These calculated values have been blurred a little, so none is exact

According to approximate HSE06, the Lu_Hf-Nb_Hf complex in monoclinic HfO2 has a binding energy for Lu_Hf(0) + Nb_Hf(+1) → Lu_Hf–Nb_Hf(+1) of 0.15 eV.
According to approximate HSE06, the N_O-Ti_Hf pair in HfZrO4 [Pc] (an ordered alloy) has an energy gain upon N_O(-1) + Ti_Hf(0) → N_O–Ti_Hf(-1) of 0.04 eV.